Estimates, from a fitted model

# ML-estimated total thermal conductivity [W/m·K]; ML-estimated bulk modulus [GPa]
Cs3Y2Sb3Mo2O13 = 1.3 46.2
SrLi2SnSe4 = 1.4 32.4
SrInNi = 21 48.7
SrSnSe2 = 1.0 42.6
Ga2CuO4 = 6.2 181
Ba0.03Zn0.97GeN2 (Pna21, #33) = 20 179
CuCr1.77Sn0.23S4 = 1.9 93
NaCaCu2B2O6F = 2.8 83
LiY0.94Er0.06F4 = 5.0 81
RbGa3Te5 (R32, #155) = 0.9 18.4
Hf0.94Cu0.06S2 = 5.3 43.0
In2Te2Se = 0.9 26.8
Ba0.3Sr0.7Ag2SnSe4 = 0.42 36.2
Ge0.1P0.9 (I-4, #82) = 5.9 27.7
LiClO3 = 1.7 27.4
Mn3Ge2S6 = 2.4 45.3
Ge0.8Sn0.2 = 7.9 70
BaNdCoSiO6 = 2.4 122
Gd2BP3 = 3.3 89
FCl = 1.8 7.7
SrBe2Sb2 = 6.7 54
Pb0.87Sn0.13O = 1.5 26.2
Ba4YB3O10 = 1.6 76
Ca1.004Mg0.982Fe0.011Mn0.003C2Se0.02O5.98 = 5.5 98